Estimated by a model fitted to DFT

film of tetragonal MnAl(001) on TiSi2(010) (Cmcm) by ML-predicted r2SCAN+rVV10 => ideal work of separation (W_sep) 3.81 J/m2
Fm-3m InTe(111) on Fm-3m ScB12(100) by ML-predicted r2SCAN+rVV10 => ideal work of separation (W_sep) 1.48 J/m2